Machine-learning estimates, not calculations

TiN(100) on a Pr2O2S(0001) substrate was studied in estimated r²SCAN+rVV10 (remark: this method failed a lab check: work of separation), where its work per unit area to separate the interface into two free surfaces equals 0.96 J/m².

Within estimated r²SCAN+rVV10, Na(100) on a Lu2Si2O7(010) substrate (remark: this method failed a lab check: work of separation) is found to have a work per unit area to separate the interface into two free surfaces of 0.94 J/m².

Within estimated r²SCAN+rVV10, P42/mnm MoO2(101) on Pnma Co2Si(001) is found to have a work per unit area to separate the interface into two free surfaces of 2.44 J/m².

Within estimated r²SCAN+rVV10, Fm-3m Co(100) on Cmcm InPO4(010) (remark: this method failed a lab check: work of separation) is found to have a work per unit area to separate the interface into two free surfaces of 1.16 J/m².

Ru5Si3(100) on a Re(0001) substrate was studied in estimated r²SCAN+rVV10, where its work per unit area to separate the interface into two free surfaces equals 5.05 J/m².

Within estimated r²SCAN+rVV10, Pm-3m YAg(110) on P-6m2 ZrTe(10-11) is found to have a work per unit area to separate the interface into two free surfaces of 2.24 J/m².

Within estimated r²SCAN+rVV10, Fddd TiGe2(001) on Pm-3m BaSnO3(100) (remark: this method failed a lab check: work of separation) is found to have a work per unit area to separate the interface into two free surfaces of 1.81 J/m².

Hf(0001) on a NbPd3(101) substrate was studied in estimated r²SCAN+rVV10, where its work per unit area to separate the interface into two free surfaces equals 4.39 J/m².

NbTe4(110) on a Tl(0001) substrate was studied in estimated r²SCAN+rVV10, where its work per unit area to separate the interface into two free surfaces equals 0.51 J/m².

Within estimated r²SCAN+rVV10, rhombohedral Al2O3(11-23) on a KF(100) substrate is found to have a work per unit area to separate the interface into two free surfaces of 1.1 J/m².

Within estimated r²SCAN+rVV10, WSi2(001) on an YB2(11-20) substrate is found to have a work per unit area to separate the interface into two free surfaces of 3.08 J/m².

Ru(0001) on an IrF3(10-11) substrate was studied in estimated r²SCAN+rVV10 (remark: this method failed a lab check: work of separation), where its work per unit area to separate the interface into two free surfaces equals 2.33 J/m².